Output of a DFT surrogate for known or invented materials (not calculations)

formula; space group; system; theory; result
triclinic C₉H₁₀ClNO; P1̄; absolute temperature 300 K; ML-r2SCAN+rVV10; median free path of the heat carriers 10 nm
Mn2Co2Te5S5; P2/c; -; ML-r2SCAN+rVV10; highest magnetic moment on any atom 3.6 μ_B
rhombohedral CuLa₂ZrO₆; R3; -; ML-DFT-r2SCAN; polaron mass for electrons 5 m_e
orthorhombic Y₂ScPd; Imm2; -; ML-DFT-r2SCAN; average volume per atom 26 Å3/atom
tetragonal In₇Cu; I4/mmm; -; ML-DFT-r2SCAN; λ_dip (reflectance) 581 nm
TbCrSO6; P-31c; at 300 K; ML-r2SCAN+U; percent 4-phonon contribution to τ⁻¹ of heat-carrying phonons 4.2
Gd2HfPtO7; P-3m1; -; ML-DFT-HSE06; below-gap reflectance 0.14
SrTa4O11; P6322; -; ML-r2SCAN with spin–orbit coupling; r2SCAN+SOC band gap 3.9 eV